Task: estimate the ML model of the study of adsorption in HSE06+D4 (starting from r2SCAN's structures) result for the (2-10) ZrNi2Pt3Rh2 surface (space group P1).
Answer: HSE06-D4 E_ad of S -2.5 eV

Q: What does an ML model of the study of adsorption in HSE06+D4 (starting from r2SCAN's structures) give for the (001) Fe7PdZn6Te surface (space group Pmm2)?
A: The HSE06-D4 E_ad of H is -0.2 eV.

Q: What does ML-r²SCAN give for the (001) surface of Rb2MoSe4 (space group Pnma)?
A: The E_ads of H2O (r2SCAN) is -0.5 eV.

Task: estimate the ML model of the study of adsorption in HSE06 (starting from r2SCAN's structures) result for the (10-10) surface of YPt4V4 (space group P63/mmc).
Answer: HSE06 adsorption energy of H -1.0 eV